Surrogate-model predictions

estimated r²SCAN+rVV10 run on B27-TiB(001) deposited on tetragonal CdZnTe2(112) [zincblende (110)] (remark: this method failed a lab check: work of separation) finished: separation work = 2.03 J/m²